Estimates, from a fitted model

Columns: ML-estimated elastic constant C44 [GPa]; ML-estimated enthalpy of formation ΔH_f [eV per atom]; ML-estimated Young modulus [GPa]
Zn0.6Cu0.4O = 37.7 -1.37 120
Ti2.66Zr2.34Sn3 = 59 -0.62 150
Al0.09Pd0.91 [Fm-3m] = 82 -0.22 150
Fe3Ga2(SiO4)3 = 78 -2.43 210
Eu$_{2}$O$_{7}$Os$_{2}$ = 89 -2.24 210
BaY$_{0.55}$Gd$_{0.45}$Mn$_{2}$O$_{5}$ = 59 -2.82 170
W$_{0.1}$Zr$_{0.9}$ = 33.9 -0.04 90
PbTe$_{0.06}$S$_{0.94}$ = 21.0 -0.49 70
Rb$_{3}$Mg$_{3}$Hg = 4.79 -0.07 12
Mg3Ga2Si3S12 = 26.7 -1.16 71
MgP$_{2}$ = 28.2 -0.53 68
V$_{0.98}$Nb$_{0.02}$Zn$_{3}$ = 95 -0.08 180
CeAl$_{5}$Rh = 71 -0.65 160
CoIr$_{3}$ = 209 0.01 440
Cd$_{2}$SeTe = 19.0 -0.60 41
VSiS = 100 -0.77 220
Ba3CoLaMoO12Re = 39.1 -2.64 110
Si0.9975As0.0025 = 77 -0.07 150
Na0.47Bi0.47Ba0.06Ti0.99V0.01O3 = 60 -2.68 150
RbBaF3 = 14.0 -3.64 45
Ta2Cl = 32.0 -0.64 100
TeAlGa$_{2}$ = 21.5 -0.30 54
TiIrO$_{4}$ = 99 -2.03 250
Pr$_{0.9}$Tb$_{0.1}$ = 16.9 -0.08 40
Cr0.8V0.2 = 88 -0.01 270
Mo$_{0.05}$W$_{0.95}$S$_{3}$ = 14.0 -0.52 42
Mn$_{3.36}$Al$_{0.64}$ = 103 -0.14 180
Si0.4Ge0.6O2 = 46.0 -2.42 80
Mg$_{0.99}$Mn$_{0.01}$O$_{2}$H$_{2}$ = 21.8 -1.92 90
Ce$_{3}$Y$_{6}$Ir$_{2}$ = 25.8 -0.44 58
Au$_{3}$Ge = 21.6 0.01 57
Fe0.91Mn0.09 = 118 0.00 200